Learned estimates of DFT results for materials that may not exist (not first-principles results).

| Crystal | Space group | Method | Cohesive energy [eV per atom] |
|---|---|---|---|
| Ce₃SIn₁₁ | P4/mmm | ML-r2SCAN | 3.33 |
| AlIrO2 | R-3m | ML-r2SCAN | 6.07 |
| ordered Mg₀.₂₅Hg₀.₇₅O | R3̄m | ML-r2SCAN | 2.79 |
| Au8PtGa2 | C2/m | ML-r2SCAN | 3.60 |
| Ca₂Zn₃Sb₄Sn | P4̄m2 | ML-r2SCAN | 2.65 |
| BeSnSbP | Cc | ML-r2SCAN+rVV10 | 3.58 |
| Na₃Te₈Ag₁₂ | C2/m | ML-r2SCAN | 2.74 |
| Sc9Se6S | P-6m2 | ML-r2SCAN | 5.05 |